Formula & Space group & System & Functional & Filled surface-state position with respect to the VB maximum [eV] \\
\hline
(011) monoclinic K$_{6}$Po$_{12}$Rb$_{6}$Si$_{6}$Sn$_{2}$Zr$_{3}$ surface & P2$_{1}$, No. 4 & - & ML-r²SCAN+rVV10 & 0.269 \\
LiMgPO4 & Pna21 & (010) surface & ML-r²SCAN & 0.439 \\
orthorhombic MgSiN$_{2}$ (magnesium silicon nitride) & Pna2$_{1}$, No. 33 & (010)-oriented surface & ML-r²SCAN & 0.274 \\
(10-4) monoclinic Ga$_{2}$O$_{7}$Ti$_{2}$ surface & P2$_{1}$/c, No. 14 & - & ML-r²SCAN & 0.307 \\
barium praseodymium ruthenium oxide Ba$_2$PrRuO$_6$ & C2/m & (001)-oriented surface & ML-r²SCAN & 0.196 \\
(111) monoclinic Co$_{2}$Ge$_{2}$O$_{7}$ surface & C2/m, No. 12 & - & ML-r²SCAN & 0.255 \\
(010) orthorhombic InNOZn surface & Pca2$_{1}$, No. 29 & - & ML-r²SCAN & 0.156 \\
monoclinic Ba$_{2}$Fe$_{2}$O$_{5}$ (dibarium ferrite) & Cc, No. 9 & (010)-oriented surface & ML-r²SCAN & 0.292 \\